Compound, Symmetry, Functional, Static dielectric constant ε0
monoclinic GAB, C2, ML-DFT-r2SCAN, 10.4
Ba2Ca2OS2F2, I4/mmm, ML-r²SCAN and HSE06, 13.5